The (0001) surface of ZnB2Se4 (P-3m1) was studied in ML-r2SCAN+rVV10, where its surface energy equals 0.1 J/m2.
Within ML-r2SCAN with HSE06 band edges, a substitutional Hf impurity at the Sc site in Y5ScN6 (C2/m) (remark: further charges may be stable) is found to have a transition level above valence band (+1/0) of 1.1 eV.
Within ML-r2SCAN, a dilute solid solution of iridium in platinum (P63/mmc) is found to have a heat of solution from its element of 0.1 eV.
An Au antisite on the Ag site in Ag3Au3P2S8 (P1) (defect formation energy minimized over growth conditions) was studied in ML-r2SCAN with HSE06 band edges (remark: further charges may be stable), where its formation energy with Fermi level in mid gap equals 0.3 eV.
Bi15Mg32CrO72 (P3) was studied in ML-r2SCAN, where its estimated band gap equals 0.9 eV.
a cubic CaSe(100)/cubic ZrO2(110) junction was studied in ML-r2SCAN+rVV10 with HSE06 band edges, where its valence offset (film less substrate) equals 2.3 eV.
A dilute solid solution of palladium in alpha-elemental chromium was studied in ML-r2SCAN, where its heat of solution from its element equals 0.5 eV.
Within ML-HSE06 + spin-orbit coupling, Ge/AlAs0.125P0.875 on GaAs(001) (remark: this method failed a lab check) is found to have an electron barrier from the first layer into the second of -0.4 eV.
A dilute solid solution of ruthenium in bcc wolfram was studied in ML-r2SCAN, where its heat of solution from its element equals 0.9 eV.
amorphous SiO2 covered by Ta3Ru was studied in ML-r2SCAN (remark: a learned potential made the glass; this method failed a lab check), where its effective work function equals 4.0 eV.
Within an ML model of a dielectric-dependent hybrid + spin-orbit coupling, SrHfO3/Sr0.5Pb0.5HfO3 on BiInO3(001) (remark: this method failed a lab check) is found to have an electron barrier from the first layer into the second of -0.9 eV.
Within ML-r2SCAN, NiAl on InGaAs2(110) is found to have an interface energy of 1.3 J/m².
two-layer CuGa6Pa6H4O2 was studied in ML-r2SCAN+rVV10 (remark: this method failed a lab check), where its work of separation equals 0.39 J/m².
Within ML-r2SCAN, the (103) surface of Pt2Sn (I4/mmm) is found to have a surface energy of 1.1 J/m2.
The (211) surface of TePtBi (F-43m) was studied in ML-r2SCAN+rVV10, where its work function equals 4.5 eV.
Within ML-r2SCAN+rVV10, Rb3Ba3Bi2P (P4/mmm) is found to have a mean electron mass of 0.19 m_e.
Within ML-r2SCAN, CsNdMgTe3 (Cmcm) is found to have a mean linear thermal expansion at 300 K of 22 ppm/K.
Within ML-r2SCAN with HSE06 band edges, N on O's site in Ba2GeO4 (P21/c) (remark: further charges may be stable) is found to have a transition level above valence band (0/-1) of 2.7 eV.
Within ML-r2SCAN, BaSrHgGe (Imma) is found to have a plasma frequency of 1.0 eV.
Within ML-r2SCAN+rVV10, a-Ge28Se43Te29 (remark: a learned potential made the glass) is found to have a density of 4.7 g/cm³.
Ca4TeS3 (P2/c) was studied in ML-r2SCAN and r2SCAN+rVV10, where its static permittivity equals 12.
amorphous 66.3HfO2–25SiO2–8.7Y2O3 (mol%) was studied in ML-r2SCAN+rVV10 (remark: a learned potential made the glass), where its density equals 7.2 g/cm³.
C14H18Na2At4N2 (P-1) was studied in ML-HSE06, where its estimated band gap equals 2.6 eV.
Within ML-r2SCAN with HSE06 band edges, a Se-site vacancy in HgZn4Se5 (I-4m2) (defect formation energy minimized over growth conditions) (remark: further charges may be stable) is found to have a formation energy with Fermi level in mid gap of 1.5 eV.
Within ML-r2SCAN+rVV10, the (001) surface of ScCuZn2 (I4/mmm) is found to have a work function of 4.3 eV.
Within ML-r2SCAN, quasi-harmonic to first order, Mn2MoF7 (C2) is found to have a mean linear thermal expansion at 300 K by r2SCAN of 10 10⁻⁶/K.
Within ML-r2SCAN, a neutral W-site vacancy in W3O5(PO4)2 (P21/c) (W-rich chemical potentials) is found to have a defect formation energy of 5.8 eV.
In0.4375Ga0.5625P/In0.125Al0.25Ga0.625P on AlP(001) was studied in ML-HSE06 + spin-orbit coupling (remark: this method failed a lab check), where its electron barrier from the first layer into the second equals 0.0 eV.
the interface between AuGa2 and AlGaN2(10-10) was studied in ML-r2SCAN, where its interface energy equals 1.4 J/m².
Within ML-r2SCAN+rVV10, one sulfur and one tellurium atom with their lattice sites swapped in Sb2TeS2 (Pnma) (charge: 0) is found to have an energy to exchange two nearby atoms of 0.0 eV.
A Ni interstitial in alpha-bismuth orthoniobate was studied in an ML model of the study of a defect (r2SCAN, against HSE06's band edges) (remark: further charges may be stable), where its defect's formation energy in mid-gap, under the growth that favours it equals 0.1 eV.
Within ML-r2SCAN+rVV10, Ti9O2N4 (C2/m) is found to have a shear modulus of 127 GPa.